Cu2HgTiSe4 in I-42m, Mo on Cu's site, in the growth that favours it most by ML-r2SCAN+rVV10 with HSE06 band edges (remark: further charges may be stable) => midgap formation energy 2.79 eV